Machine-learning estimates for known or invented materials (not first-principles results).

1. ZrInSbO₆ (No. 102): ML-r2SCAN+rVV10 m_e* 0.43 m_0
2. calcium vanadium phosphide Ca₅VP₄ (No. 166): ML-DFT (r2SCAN) direction-averaged phonon thermal conductivity of the isotopically pure crystal at 300 K from the Boltzmann transport equation with r2SCAN 2.89 W/mK
3. Ru (Fm-3m), dilute Al solute: ML-DFT (r2SCAN) solution energy relative to the elemental solute -0.97 eV
4. Ca in Pt at 900 K: ML-DFT (r2SCAN) Gibbs free energy of grain boundary segregation -0.75 eV
5. Al₅CsSi₂SeS₃ (No. 11): ML-DFT (r2SCAN) ΔE_f -0.79 eV/atom
6. yttrium magnesium aluminum telluride Y₆Mg₆Al₂Te (No. 108): ML-DFT (r2SCAN) intrinsic resistivity at 300 K 71 μΩ-cm
7. MgF₂ (100)/Ca (001) interface: ML-r2SCAN+rVV10 with HSE06 band edges n-SBH 1.36 eV
8. ZnF₂ (100)/Ta (110) interface: ML-r2SCAN+rVV10 with HSE06 band edges n-SBH 1.31 eV
9. intermetallic MoRh₂ (No. 139), (114) face: ML-DFT (r2SCAN) adsorption energy E_ads of N at the r2SCAN level -1.39 eV
10. Tc₃Be deposited on a-SiO₂: ML-DFT (r2SCAN) (remark: a learned potential made the glass) rigid work of separation 1.53 J/m^2
11. intermetallic Y₅AlPd₆Pt (No. 156): ML-DFT (r2SCAN) estimated energy band gap 0.00 eV
12. Y8IrAu2 (C2/m), (110) surface: ML-DFT (r2SCAN) work function 2.99 eV